Estimates for ideal, clean interfaces

* I4/mcm Ta2B(001) on Fm-3m PbS(110): surrogate r²SCAN+rVV10 (remark: this method failed a lab check: work of separation) work of separation 2.5 J/m²
* P-3m1 PtSe2(0001) on P-6m2 MoP(10-11): surrogate r²SCAN+rVV10 work of separation 1.3 J/m²
* TiAl(110)/Ti2O(01-11) interface: surrogate r²SCAN+rVV10 work of separation 3.2 J/m²
* LaNbO4(22-1)/TlInSe2(100) interface: surrogate r²SCAN+rVV10 work of separation 0.8 J/m²
* TaRu(101)/SbI3(10-11) interface: surrogate r²SCAN+rVV10 (remark: this method failed a lab check: work of separation) work of separation 2 J/m²
* V2AlC(0001)/Au(100) interface: surrogate r²SCAN+rVV10 work of separation 4.1 J/m²
* Cmcm NiB(110) on I-4 Zr3Te(100): surrogate r²SCAN+rVV10 work of separation 3.8 J/m²
* Sn2S3(001)/Sr2NBr(10-14) interface: surrogate r²SCAN+rVV10 work of separation 0.7 J/m²
* BaPbO3(110)/MgSiAs2(100) interface: surrogate r²SCAN+rVV10 work of separation 2.5 J/m²
* V3Si(100)/GdNbO4(110) interface: surrogate r²SCAN+rVV10 (remark: this method failed a lab check: work of separation) work of separation 2.1 J/m²
* Sc2C(0001)/Nb4O5(201) interface: surrogate r²SCAN+rVV10 work of separation 3.1 J/m²
* Cu(001)/GeO2(0001) (quartz structure) interface: surrogate r²SCAN+rVV10 (remark: this method failed a lab check: a work of adhesion's change between two substrates) work of separation 0.5 J/m²
* P63/mcm Sc5Ge3(10-10) on P213 ZrOS(110): surrogate r²SCAN+rVV10 (remark: this method failed a lab check: work of separation) work of separation 2.3 J/m²
* P212121 Ag2SiO3(011) on F-43m GaN(110): surrogate r²SCAN+rVV10 work of separation 1.9 J/m²
* P63/mmc Ta4AlC3(0001) on P63mc BeO(0001)A: surrogate r²SCAN+rVV10 (remark: this method failed a lab check: work of separation) work of separation 2.9 J/m²
* NbAu2(10-11)/ZrRu(110) interface: surrogate r²SCAN+rVV10 work of separation 3.9 J/m²
* Co(0001)/Li2CO3(001) (zabuyelite structure) interface: surrogate r²SCAN+rVV10 (remark: this method failed a lab check: a work of adhesion's change between two substrates) work of separation 0.4 J/m²
* Co2FeAl(111)/LiF(100) interface: surrogate r²SCAN+rVV10 (remark: this method failed a lab check: work of separation) work of separation 0.3 J/m²
* CuZn(110)/Ta2C(01−11) (anti-CdI2 structure) interface: surrogate r²SCAN+rVV10 (remark: this method has passed no lab check, and failed one on pairs that react) work of separation 3 J/m²
* W2C(010)/LaRu2(111) interface: surrogate r²SCAN+rVV10 work of separation 3.9 J/m²
* P-3m1 PtTe2(0001) on I4/mcm Hf2Ge(112): surrogate r²SCAN+rVV10 work of separation 2 J/m²
* LuIr2(110)/TlI(001) interface: surrogate r²SCAN+rVV10 (remark: this method failed a lab check: work of separation) work of separation 1.4 J/m²
* Fm-3m HfN(100) on I41md NbP(001): surrogate r²SCAN+rVV10 work of separation 5.3 J/m²
* Xe(110)/AgInSe2(110) interface: surrogate r²SCAN+rVV10 work of separation 0.2 J/m²
* Fm-3m Yb(100) on P63mc MoN(10-10): surrogate r²SCAN+rVV10 work of separation 2.4 J/m²
* Mo(110)/KBr(001) (rock salt structure) interface: surrogate r²SCAN+rVV10 (remark: this method failed a lab check: a work of adhesion's change between two substrates) work of separation 0.5 J/m²
* CrO2(100)/Rb2CaH4(001) interface: surrogate r²SCAN+rVV10 (remark: this method failed a lab check: work of separation) work of separation 0.8 J/m²
* La(111)/Nb2C(0001) (anti-CdI2 structure) interface: surrogate r²SCAN+rVV10 (remark: this method has passed no lab check, and failed one on pairs that react) work of separation 3 J/m²
* P63/mmc Ti(10-11) on P63/mmc Re(10-11): surrogate r²SCAN+rVV10 work of separation 5.8 J/m²
* Y2C(0001)/triclinic HfZrO4(110) [baddeleyite (110)] interface: surrogate r²SCAN+rVV10 (remark: this method failed a lab check: work of separation) work of separation 1.8 J/m²
* Ti9Se2(010)/Al(111) interface: surrogate r²SCAN+rVV10 work of separation 2.1 J/m²
* Y2SiO5(10-1)/RbCl(100) interface: surrogate r²SCAN+rVV10 work of separation 0.8 J/m²